Surrogate-model predictions

formula  method  remark  result
orthorhombic K2SO4(100) deposited on orthorhombic ZnGeN2(010)  ML-predicted r2SCAN+rVV10  -  separation work 0.6 J m⁻²
Cmcm TiSi2(010) on Pnma NiGe(001)  ML-predicted r2SCAN+rVV10  -  separation work 2.9 J m⁻²
C2/c Cu6Sn5(100) on Fm-3m LaBi(100)  ML-predicted r2SCAN+rVV10  -  separation work 1.2 J m⁻²
Pb(001) on top of Mo-terminated SrMoO3(001)  ML-predicted r2SCAN+rVV10  this method has passed no lab check, and failed one on pairs that react  ideal work of separation (W_sep) 0.9 J m⁻²
hexagonal Pt2Si3(0001) deposited on cubic TiIr3(110)  ML-predicted r2SCAN+rVV10  -  separation work 5 J m⁻²
hexagonal Hf(0001) deposited on cubic HfW2(100)  ML-predicted r2SCAN+rVV10  -  separation work 4.7 J m⁻²
orthorhombic GeSe(001) deposited on tetragonal Ga2AsP(100) [zincblende (110)]  ML-predicted r2SCAN+rVV10  -  separation work 0.6 J m⁻²
tetragonal NbIr(101) deposited on orthorhombic Ni2Ge(100)  ML-predicted r2SCAN+rVV10  -  separation work 3.4 J m⁻²
orthorhombic CaSc2O4(100) deposited on cubic BP(111)B  ML-predicted r2SCAN+rVV10  -  separation work 1 J m⁻²
Pnma PdSi(011) on Cmcm TiSi2(010)  ML-predicted r2SCAN+rVV10  -  separation work 2.9 J m⁻²
tetragonal Pt2Si(101) deposited on hexagonal Tc(0001)  ML-predicted r2SCAN+rVV10  -  separation work 3.5 J m⁻²
Li(110) on top of MgGa2O4(001)  ML-predicted r2SCAN+rVV10  this method failed a lab check: a work of adhesion's change between two substrates  ideal work of separation (W_sep) 1.5 J m⁻²
NiAl(110) on V2C(110) (ζ-Fe2N structure)  ML-predicted r2SCAN+rVV10  this method has passed no lab check, and failed one on pairs that react  ideal work of separation (W_sep) 3.6 J m⁻²
orthorhombic BaPd(010) deposited on cubic Cs2ZrCl6(100)  ML-predicted r2SCAN+rVV10  this method failed a lab check: work of separation  separation work 0.2 J m⁻²
hexagonal Hf2S(0001) deposited on tetragonal TiGa3(001)  ML-predicted r2SCAN+rVV10  -  separation work 3.6 J m⁻²
monoclinic Co2Al9(001) deposited on cubic NdTe(100)  ML-predicted r2SCAN+rVV10  -  separation work 1.7 J m⁻²